Predictions of a model fitted to DFT for possibly hypothetical materials (not first-principles results):

At the ML-r2SCAN+rVV10 level, Ba₄Na₃ (I-43d, #220) shows a Debye temperature of 114 K.